Estimates for ideal, clean interfaces

Q: What does ML-r2SCAN+rVV10 give for a PtP2(110)/AlGaAs2(100) [zincblende (110)] stack?
A: The work of separation is 1.94 J m-2.

Q: What does ML-r2SCAN+rVV10 give for Sc(0001) in contact with Ti-ended TiB2(0001) (remark: this method has passed no lab check, and failed one on pairs that react)?
A: The work of separation is 3.45 J m-2.

Q: What does ML-r2SCAN+rVV10 give for a Co2AlSi2(0001)/InSe(0001) [P-6m2] stack (remark: this method failed a lab check: work of separation)?
A: The work of separation is 0.32 J m-2.

Task: estimate the ML-r2SCAN+rVV10 result for a TmIn3(100)/LiNbO2(0001) stack (remark: this method failed a lab check: work of separation).
Answer: work of separation 1.02 J m-2

Q: What does ML-r2SCAN+rVV10 give for a Nd2O3(01-11)/GeSe(100) stack?
A: The work of separation is 0.62 J m-2.

Q: What does ML-r2SCAN+rVV10 give for a HoHg(100)/MgCN2(11-20) stack (remark: this method failed a lab check: work of separation)?
A: The work of separation is 1.37 J m-2.

Q: What does ML-r2SCAN+rVV10 give for a ScGe(111)/ScRh3(100) stack?
A: The work of separation is 4.47 J m-2.

Q: What does ML-r2SCAN+rVV10 give for Fd-3m HfW2(111) on Fm-3m ZrO2(111) (remark: this method failed a lab check: work of separation)?
A: The work of separation is 2.36 J m-2.

Q: What does ML-r2SCAN+rVV10 give for a TaP(001)/Na(110) stack?
A: The work of separation is 1.5 J m-2.

Q: What does ML-r2SCAN+rVV10 give for P3121 BaZnO2(01-12) on P63mc InN(11-20)?
A: The work of separation is 1.47 J m-2.

Q: What does ML-r2SCAN+rVV10 give for a TaO2(110)/NbAu2(10-10) stack?
A: The work of separation is 3.08 J m-2.

Task: estimate the ML-r2SCAN+rVV10 result for a CuMnAs(001)/WTe2(001) stack.
Answer: work of separation 1.1 J m-2

Q: What does ML-r2SCAN+rVV10 give for a MoP(10-10)/Ga3PO7(11-20) stack (remark: this method failed a lab check: work of separation)?
A: The work of separation is 1.75 J m-2.

Q: What does ML-r2SCAN+rVV10 give for a Th2N2Te(102)/CaS(100) stack?
A: The work of separation is 0.84 J m-2.

Q: What does ML-r2SCAN+rVV10 give for a SrMg2As2(0001)/NaF(100) stack?
A: The work of separation is 0.53 J m-2.

Task: estimate the ML-r2SCAN+rVV10 result for a RbLaS2(10-14)/cubic C(110) stack.
Answer: work of separation 0.86 J m-2

Task: estimate the ML-r2SCAN+rVV10 result for Au(111) in contact with GaPO4(01−12) (remark: this method failed a lab check: a work of adhesion's change between two substrates).
Answer: work of separation 0.36 J m-2

Task: estimate the ML-r2SCAN+rVV10 result for a cubic HfO2(110)/Li2Se(110) stack.
Answer: work of separation 1.25 J m-2

Q: What does ML-r2SCAN+rVV10 give for a VNi3(001)/TiO2(112) [I41/amd] stack (remark: this method failed a lab check: work of separation)?
A: The work of separation is 1.86 J m-2.

Task: estimate the ML-r2SCAN+rVV10 result for an YPt2(110)/PrPt2(100) stack.
Answer: work of separation 3.47 J m-2

Task: estimate the ML-r2SCAN+rVV10 result for a Ru7B3(0001)/K(100) stack.
Answer: work of separation 1.55 J m-2

Q: What does ML-r2SCAN+rVV10 give for a PbS(100)/CaS(100) stack?
A: The work of separation is 0.95 J m-2.

Task: estimate the ML-r2SCAN+rVV10 result for a ScGe2(010)/Hf2Si(211) stack.
Answer: work of separation 3.36 J m-2

Task: estimate the ML-r2SCAN+rVV10 result for a Ni(110)/LuRh2(110) stack.
Answer: work of separation 3.92 J m-2

Task: estimate the ML-r2SCAN+rVV10 result for Pm-3n Nb3Ge(100) on P6/mmm TaB2(0001).
Answer: work of separation 4.77 J m-2

Task: estimate the ML-r2SCAN+rVV10 result for a hexagonal Co(10-10)/ScAl3(110) stack.
Answer: work of separation 3.98 J m-2

Task: estimate the ML-r2SCAN+rVV10 result for Pm-3n V3Sn(100) on Im-3m Ta(100).
Answer: work of separation 4.29 J m-2

Task: estimate the ML-r2SCAN+rVV10 result for a PdAs2(100)/TaB2(10-12) stack.
Answer: work of separation 2.82 J m-2

Task: estimate the ML-r2SCAN+rVV10 result for an YPt2(110)/TiW(100) [bcc (100)] stack.
Answer: work of separation 4.28 J m-2

Task: estimate the ML-r2SCAN+rVV10 result for P63/mmc Mo2GaC(10-10) on Pm-3m TiRe(110).
Answer: work of separation 4.14 J m-2

Task: estimate the ML-r2SCAN+rVV10 result for Cmcm NbB(010) on I-43d Bi4Si3O12(100) (remark: this method failed a lab check: work of separation).
Answer: work of separation 2.62 J m-2

Q: What does ML-r2SCAN+rVV10 give for Ir(111) in contact with IrO2(110) (remark: this method has passed no lab check, and failed one on pairs that react)?
A: The work of separation is 2.35 J m-2.